compound & symmetry & system & method & remark & result \\
\hline
P-3m1 SrMg2As2(0001) on P4/n SrBr2(100) & - & - & ML-r²SCAN+rVV10 with HSE06 band edges & - & valence offset (film less substrate) 2.99 eV \\
CaHfRh4Si4 & P4/mmm & (101) surface & ML-DFT-r2SCAN & - & work function 3.67 eV \\
Cs4Pa3BiO12 & Im-3m, No. 229 & - & ML-DFT-r2SCAN & - & electron effective mass 0.82 m_e \\
trigonal SrZn2P2(0001)/orthorhombic GeSe(100) & - & - & ML-r²SCAN+rVV10 & this method failed a lab check & work of separation 0.55 J/m² \\
amorphous Si83Sr13Nd4 oxide & - & - & an ML model of a learned potential & - & density 2.67 g/cm³ \\
AlAs0.1875Sb0.8125/AlAs0.8125P0.1875 on GaSb(001) & - & - & ML-HSE06 + spin-orbit coupling & this method failed a lab check & electron barrier from the first layer into the second -0.63 eV \\
Sc4SbS2 & Cmcm & (010) surface & ML-r²SCAN+rVV10 & - & surface energy 1.21 J/m2 \\
YGaO3 & Pnma, No. 62 & H interstitial & an ML model of the study of a defect (r²SCAN, against HSE06's band edges) & further charges may be stable & defect's formation energy in mid-gap, under the growth that favours it 1.26 eV \\
Ti5Mn4Al & P4/mmm & - & ML-DFT-r2SCAN & - & shear modulus 62 GPa \\
Sr2GaN(2 1 1) slab & Pnma, No. 62 & - & ML-DFT-r2SCAN & - & work function 2.51 eV \\
CaPb3–Ge(001) interface & - & - & ML-r²SCAN with HSE06 band edges & this method failed a lab check & electron barrier 0.33 eV \\
Ta2ReFe(0 0 1) slab & P4_2/n, No. 86 & - & ML-DFT-r2SCAN & - & work function 4.44 eV \\